Output of a DFT surrogate for materials that may not exist (not simulated directly).

Task: estimate the ML-r2SCAN+rVV10 result for Bi(0001) on S-ended Ti2SC(0001) (211 MAX structure) (remark: this method failed a lab check).
Answer: wetting angle θ 9 deg

Q: What does ML-r2SCAN+rVV10 give for RuAl(110)/Mo₂N(100) (remark: this method failed a lab check)?
A: The W_adh (upper limit 2 × metal surface energy) is 3.96 J/m2.

Q: What does ML-r2SCAN meta-GGA give for La3Co4In2 [C2/m]?
A: The spin polarization of the current is 39 %.

Q: What does ML-r2SCAN meta-GGA give for ZrTi₂Mn₂Al₂Pd₂ [C2, No. 5]?
A: The minimum plasma frequency is 1.43 eV.

Task: estimate the ML-r2SCAN+rVV10 result for BaGa₂Fe₇Ir [R3m, No. 160].
Answer: absorptive part of the interband relative permittivity at 5 eV 6.70

Q: What does ML-r2SCAN+rVV10 give for Cu4MgV3Te8 [R-3m]?
A: The minimum plasma frequency is 1.22 eV.

Q: What does ML-r2SCAN+rVV10 with HSE06 band edges give for monoclinic As₂Te₃(001) with a cubic ScPd₃(100) overlayer (remark: this method failed a lab check)?
A: The hole injection barrier is 0.47 eV.

Task: estimate the ML-r2SCAN+rVV10 result for Sr₈LuNi₁₅Bi₁₆ [Cm, No. 8].
Answer: maximum on-site magnetic moment 0.44 μ_B